A fitted model's guesses for real and hypothetical materials (not first-principles results):

With ML-DFT-r2SCAN, we obtain for melt-quenched amorphous Si0.9Mg0.1OxNy (N/(N+O) = 0.28) (remark: a learned potential made the glass) an energy of formation of -2.30 eV per atom.

Calculations on melt-quenched amorphous Ge38S49Sb13 with ML-r2SCAN+D3 (remark: a learned potential made the glass) yield an energy of formation of -0.15 eV per atom.

With ML-DFT-r2SCAN, we obtain for melt-quenched amorphous Ti0.41Sc0.41Si0.18O1.795 (remark: a learned potential made the glass) an energy of formation of -3.19 eV per atom.

With ML-r2SCAN+D3, we obtain for melt-quenched amorphous S72Se20Si8 (remark: a learned potential made the glass) an energy of formation of -0.09 eV per atom.